Q: What does ML-r²SCAN give for a neutral Nb vacancy in BaSrNbSiO6 [F-43m] (Nb-rich)?
A: The E_form is 1.40 eV.

Task: estimate the ML-r²SCAN result for a neutral V_N center in Hg2N7Nb2Ta8 [P6_3/mmc] (N-rich limit).
Answer: E_form 2.23 eV

Q: What does ML-r²SCAN give for a neutral V_S center in CoHf21Ni7S48Zr3 [I4_1/amd] (S-rich limit)?
A: The E_form is 3.57 eV.

Task: estimate the ML-r²SCAN result for a neutral V_S center in MnS2Zn [R3m] (S-rich limit).
Answer: E_form 3.93 eV